Q: What does ML-r2SCAN give for Ba2Co5P4 (C2/m)?
A: The plasma energy is 2.33 eV.

Q: What does ML-r2SCAN give for Ba4In3Si (#25)?
A: The plasma energy is 1.71 eV.

Task: estimate the ML-r2SCAN result for Y4GaAl (#15).
Answer: plasma energy 2.08 eV

Q: What does ML-r2SCAN give for ZrAu2Al2 (#139)?
A: The plasma energy is 5.45 eV.

Q: What does ML-r2SCAN+rVV10 give for Ca5TlBi2 (#55)?
A: The plasma energy is 1.20 eV.

Q: What does ML-r2SCAN give for Y10Zr6WN17 (#12)?
A: The plasma energy ħω_p (r2SCAN) is 3.26 eV.

Task: estimate the ML-r2SCAN result for LaPd2PtB (#99).
Answer: plasma energy ħω_p (r2SCAN) 3.74 eV

Task: estimate the ML-r2SCAN result for ScPtCuAl (#8).
Answer: plasma energy 4.43 eV